Compound, Symmetry, Functional, DOS at the Fermi level [per eV per atom]
KRbC18, I-4m2, ML-r2SCAN, 0.174
cubic Sc-Cu-Zn compound Sc4Cu3Zn, P4132, ML-r2SCAN, 0.66
rhombohedral ZnSiBiSb, R3m, ML-r2SCAN, 0.139
Ba8Sn3Sb4As2, I4/mmm, ML-r2SCAN+rVV10, 0.322